crystal	symmetry	theory	remark	minimum phonon thermal conductivity [W m-1 K-1]
Li2Pd2Ge	Pmmm	ML-DFT-r2SCAN	probably metallic, and in good metals electrons carry most of the heat	0.80
tetragonal CdH19C13N15F2	I-4	ML-r2SCAN+rVV10	-	0.9
CaPd4In8	I4/mmm	ML-DFT-r2SCAN	probably metallic, and in good metals electrons carry most of the heat	0.60
tetragonal Co4Pd	I4/m	ML-DFT-r2SCAN	probably metallic, and in good metals electrons carry most of the heat	1.2
monoclinic Eu3Ti13Ge3C3N9	C2	ML-DFT-r2SCAN	probably metallic, and in good metals electrons carry most of the heat	1.6
YCrMoRuO8	P-3m1	ML-r2SCAN+U	-	1.4
hexagonal Mg2RhAl3	P63/mmc	ML-DFT-r2SCAN	probably metallic, and in good metals electrons carry most of the heat	1.2
tetragonal SrAg2Zn2	I4/mmm	ML-DFT-r2SCAN	probably metallic, and in good metals electrons carry most of the heat	0.47
RbSb	P21/c	ML-r2SCAN+rVV10	-	0.23
trigonal Ca3Hf10In6Au5	P-3m1	ML-DFT-r2SCAN	probably metallic, and in good metals electrons carry most of the heat	0.52
orthorhombic YMgScS4	Imma	ML-DFT-r2SCAN	-	0.8
hexagonal Mg2Zr18Mn6Ni	P-62m	ML-DFT-r2SCAN	probably metallic, and in good metals electrons carry most of the heat	0.71
ZrSrAuZn	F-43m	ML-DFT-r2SCAN	probably metallic, and in good metals electrons carry most of the heat	0.50
orthorhombic ScW3B4	Pmm2	ML-DFT-r2SCAN	probably metallic, and in good metals electrons carry most of the heat	1.7
tetragonal Sc8Al2InAgRu4	I4/mmm	ML-DFT-r2SCAN	probably metallic, and in good metals electrons carry most of the heat	0.9
trigonal Co5Sn6Ir	P-3m1	ML-DFT-r2SCAN	probably metallic, and in good metals electrons carry most of the heat	0.81